# A fitted model's guesses for possibly hypothetical materials

Calculations on Heusler SnVFe2 with ML-GGA-PBEsol yield a room-temperature resistivity of 32.7 micro-ohm cm. With ML-GGA-PBEsol, we obtain for Ni4Ge7P (space group P-43m) a room-temperature resistivity of 16.8 micro-ohm cm.